film of GdB6 on β-Ga2O3(001) / ML-r2SCAN with HSE06 band edges (remark: this method failed a lab check; 4f levels left out) / Ec − EF at the interface: -0.08 eV
film of TiCr2 on CdS(0001) / ML-r2SCAN with HSE06 band edges (remark: this method failed a lab check) / Ec − EF at the interface: -0.20 eV
ZrN on Si(110) / ML-r2SCAN with HSE06 band edges (remark: this method failed a lab check) / Ec − EF at the interface: 0.47 eV
film of HfC on Si(111) / ML-r2SCAN with HSE06 band edges (remark: this method failed a lab check) / Ec − EF at the interface: 0.35 eV
film of Nb3Os on InAlAs2(001) / ML-r2SCAN with HSE06 band edges (remark: this method failed a lab check) / Ec − EF at the interface: 0.55 eV
film of LuB2 on SiGe(001) / ML-r2SCAN with HSE06 band edges (remark: this method failed a lab check) / Ec − EF at the interface: 0.48 eV
film of Hf2Si on GaSb(110) / ML-r2SCAN with HSE06 band edges (remark: this method failed a lab check) / Ec − EF at the interface: 0.30 eV
film of CrB on Ge(111) / ML-r2SCAN with HSE06 band edges (remark: this method failed a lab check) / Ec − EF at the interface: 0.61 eV
film of ZrN on InAs(001) / ML-r2SCAN with HSE06 band edges (remark: this method failed a lab check) / Ec − EF at the interface: -0.39 eV
film of ScGa on H-terminated diamond(001) / ML-r2SCAN with HSE06 band edges (remark: this method failed a lab check) / Ec − EF at the interface: 4.43 eV
CuAl on Si(001) / ML-r2SCAN with HSE06 band edges (remark: this method failed a lab check) / Ec − EF at the interface: 0.51 eV
film of TaPd2 on Si(111) / ML-r2SCAN with HSE06 band edges (remark: this method failed a lab check) / Ec − EF at the interface: 0.60 eV
film of Cr3Si on 4H-SiC(0001) / ML-r2SCAN with HSE06 band edges (remark: this method failed a lab check) / Ec − EF at the interface: 1.23 eV
Nb3Pt on AlP(110) / ML-r2SCAN with HSE06 band edges (remark: this method failed a lab check) / Ec − EF at the interface: 0.59 eV
Sm on GaAs(110) / ML-r2SCAN with HSE06 band edges (remark: this method failed a lab check; 4f levels left out) / Ec − EF at the interface: 0.53 eV
film of PdSn on c-BN(001) / ML-r2SCAN with HSE06 band edges (remark: this method failed a lab check) / Ec − EF at the interface: 3.27 eV
film of PtBi on GaP(001) / ML-r2SCAN with HSE06 band edges (remark: this method failed a lab check) / Ec − EF at the interface: 1.36 eV
film of ZrNi on AlN(0001) / ML-r2SCAN with HSE06 band edges (remark: this method failed a lab check) / Ec − EF at the interface: 2.77 eV
Ru on ZnO(000-1) / ML-r2SCAN with HSE06 band edges (remark: this method failed a lab check) / Ec − EF at the interface: 0.09 eV
film of V3Zr on GaN(0001) / ML-r2SCAN with HSE06 band edges (remark: this method failed a lab check) / Ec − EF at the interface: 0.57 eV
ReO3 on O-terminated diamond(001) / ML-r2SCAN with HSE06 band edges (remark: this method failed a lab check) / Ec − EF at the interface: 3.05 eV
film of MgIr2 on 4H-SiC(0001) / ML-r2SCAN with HSE06 band edges (remark: this method failed a lab check) / Ec − EF at the interface: 1.36 eV
film of ZrPt3 on 6H-SiC(0001) / ML-r2SCAN with HSE06 band edges (remark: this method failed a lab check) / Ec − EF at the interface: 1.56 eV
film of OsB2 on InGaAs2(110) / ML-r2SCAN with HSE06 band edges (remark: this method failed a lab check) / Ec − EF at the interface: -0.27 eV